Calculated results with some random noise added

We ran approximate HSE06 on a complex of S at an O site and the O vacancy in monoclinic HfO2 (remark: a level of S_O–v_O may be missing) and found that its 0/-2 thermodynamic level (from VBM) is 5.6 eV.